Approximate values from a learned model for possibly hypothetical materials

TiCo3/O-terminated diamond (001); ML-r2SCAN with HSE06 band edges (remark: this method failed a lab check); electron barrier height 3.22 eV
Ho6PuO12 (R-3), (11-20) surface, from the bulk band edges; ML-r2SCAN+U (remark: 4f levels left out); ionization potential 4.30 eV
Ba6HfO8 (barium hafnium oxide) (Fm-3m, no. 225); ML-DFT (r2SCAN) (remark: without LO-TO splitting); highest Γ-point phonon frequency 552 1/cm
Hg3MoO6 (mercury molybdenum oxide) (P-1, no. 2); ML-r2SCAN+rVV10; B0 60 GPa
CdZnO2 (R3m), (01-15) surface; ML-DFT (r2SCAN); ionization potential 5.54 eV
B4Co13LiO20 (C2/m, no. 12), Li_Co + Co_Li antisite pair, charge: 0; ML-r2SCAN+U; total energy change on exchanging the positions of two nearby atoms 0.34 eV
Sr3CoSi2O8 (Pmc21); ML-r2SCAN+U (remark: without LO-TO splitting); highest Γ-point phonon frequency 1015 1/cm
K2Ni2US4 (potassium nickel uranium sulfide) (C2/m, no. 12); ML-DFT (r2SCAN); enthalpy of formation -1.27 eV atom⁻¹
NOV (P2_1/c, no. 14), neutral vanadium monovacancy, V-rich limit; ML-DFT (r2SCAN); formation enthalpy 7.82 eV
Bi4CaFe4O15Ti (P-6, no. 174); ML-r2SCAN+U; me* 8.6 m₀
AgCd2InSe2S2 (Cm); ML-r2SCAN+rVV10; average lattice thermal conductivity κL at 300 K without isotope scattering (Boltzmann transport equation, r2SCAN) 0.84 W/(m K)
N impurity in Cu at T = 700 K; ML-DFT (r2SCAN); segregation free energy at grain boundaries (ΔF_seg) -0.59 eV
Nb3Si3Sn4Y18Zn6 (I4/mmm, no. 139); ML-DFT (r2SCAN); B0 70 GPa
potassium niobate/K0.5Na0.5Ta0.75Nb0.25O3 heterojunction, (001) orientation, at the in-plane lattice constant of SrTiO3; an ML model of a dielectric-dependent hybrid with spin–orbit coupling (remark: this method failed a lab check); valence band offset Ev(KNbO3) − Ev(K0.5Na0.5Ta0.75Nb0.25O3) 0.14 eV
AlB3O7Sr (Cmme, no. 67); ML-DFT (r2SCAN); mean linear CTE at 300 K 5.7 ppm/K
As7InO3S7 (R3m, no. 160); ML-hybrid DFT (HSE06); predicted bandgap energy 2.38 eV